Surrogate-model predictions

We ran estimated r2SCAN+rVV10 on Ca2AsI(10-14) (R-3m) covered by TiW(100) (Fd-3m) [bcc (100)] (remark: this method failed a lab check: work of separation) and found that its ideal work of separation (W_sep) is 1.27 J/m^2. When Ti(0001) (P63/mmc) covered by CoPt(101) (P4/mmm) is calculated with estimated r2SCAN+rVV10, the ideal work of separation (W_sep) is 5.46 J/m^2. We ran estimated r2SCAN+rVV10 on Fm-3m Ir2P(111) on I4/m Ti5Se4(100) and found that its ideal work of separation (W_sep) is 1.81 J/m^2. We ran estimated r2SCAN+rVV10 on Pm-3n Mo3Si(100) on Fm-3m Rh(110) and found that its ideal work of separation (W_sep) is 5.43 J/m^2. We ran estimated r2SCAN+rVV10 on InGaN2(100) (Pmc21) [wurtzite (11-20)] covered by YbIn(111) (Pm-3m) (remark: this method failed a lab check: work of separation) and found that its ideal work of separation (W_sep) is 2.14 J/m^2. We ran estimated r2SCAN+rVV10 on LaRu2(111) (Fd-3m) covered by Ti5Se4(100) (I4/m) and found that its ideal work of separation (W_sep) is 1.57 J/m^2. When CuSe2(010) (Pnnm) covered by Ta5Ge3(110) (I4/mcm) is calculated with estimated r2SCAN+rVV10, the ideal work of separation (W_sep) is 3.29 J/m^2. We ran estimated r2SCAN+rVV10 on Pnnm CrB4(101) on Fm-3m ScSe(100) and found that its ideal work of separation (W_sep) is 2.01 J/m^2. When InTaO4(110) (P2/c) covered by NbGa3(112) (I4/mmm) is calculated with estimated r2SCAN+rVV10 (remark: this method failed a lab check: work of separation), the ideal work of separation (W_sep) is 1.34 J/m^2. When Ca2PI(0001) (R-3m) covered by ZrW2(110) (Fd-3m) is calculated with estimated r2SCAN+rVV10 (remark: this method failed a lab check: work of separation), the ideal work of separation (W_sep) is 0.75 J/m^2. We ran estimated r2SCAN+rVV10 on SrIn2P2(0001) (P63/mmc) covered by MoS2(0001) (R3m) and found that its ideal work of separation (W_sep) is 0.62 J/m^2. We ran estimated r2SCAN+rVV10 on Cu3Au(111)/YAlO3(100) (orthorhombic perovskite structure) (remark: this method failed a lab check: a work of adhesion's change between two substrates) and found that its separation work is 1.02 J/m^2. We ran estimated r2SCAN+rVV10 on NaLuS2(10-14) (R-3m) covered by Li(100) (Im-3m) (remark: this method failed a lab check: work of separation) and found that its ideal work of separation (W_sep) is 0.68 J/m^2. We ran estimated r2SCAN+rVV10 on Zn(0001) (P63/mmc) covered by Mo3Al2C(110) (P4132) and found that its ideal work of separation (W_sep) is 2.7 J/m^2. We ran estimated r2SCAN+rVV10 on Pm-3m RuAl(110) on I41/amd ZrSiO4(100) (remark: this method failed a lab check: work of separation) and found that its ideal work of separation (W_sep) is 1.07 J/m^2. When CaF2(110) (Fm-3m) covered by YB2(10-10) (P6/mmm) is calculated with estimated r2SCAN+rVV10 (remark: this method failed a lab check: work of separation), the ideal work of separation (W_sep) is 1.3 J/m^2. We ran estimated r2SCAN+rVV10 on Re(10-10) (P63/mmc) covered by Ti3Al(10-10) (P63/mmc) and found that its ideal work of separation (W_sep) is 6.14 J/m^2. We ran estimated r2SCAN+rVV10 on CuAlO2(11-20) (P63/mmc) covered by Ru(0001) (P63/mmc) (remark: this method failed a lab check: work of separation) and found that its ideal work of separation (W_sep) is 1.84 J/m^2. When Si(110) (Fd-3m) covered by CaMg2Sb2(0001) (P-3m1) is calculated with estimated r2SCAN+rVV10, the ideal work of separation (W_sep) is 1.13 J/m^2. When ScCl3(0001) (R-3) covered by Mg(0001) (P63/mmc) is calculated with estimated r2SCAN+rVV10 (remark: this method failed a lab check: work of separation), the ideal work of separation (W_sep) is 0.13 J/m^2. We ran estimated r2SCAN+rVV10 on CuTe(001) (Pmmn) covered by W(111) (Im-3m) and found that its ideal work of separation (W_sep) is 2.11 J/m^2. When BaSiN2(010) (Cmce) covered by HfSe3(101) (P21/m) is calculated with estimated r2SCAN+rVV10, the ideal work of separation (W_sep) is 0.48 J/m^2. We ran estimated r2SCAN+rVV10 on TaSi2(10-11) (P6422) covered by HfTe5(010) (Cmcm) and found that its ideal work of separation (W_sep) is 1 J/m^2. We ran estimated r2SCAN+rVV10 on TbZn(110) (Pm-3m) covered by FeNi3(111) (Pm-3m) and found that its ideal work of separation (W_sep) is 3.39 J/m^2.